crystal & symmetry & system & theory & remark & defect formation energy E$_{f}$ (E$_{F}$ at midgap, most favorable chemical potentials) [eV] \\
\hline
Mg$_{2}$Si$_{2}$As$_{3}$P & C2, monoclinic & $\mathrm{O_{As}}$ center & an ML model of the study of a defect (r²SCAN, against HSE06's band edges) & further charges may be stable & 2.4 \\